Al3La4 (I4/mmm, No. 139) was studied in ML-r2SCAN, where its formation energy equals -0.31 eV/atom.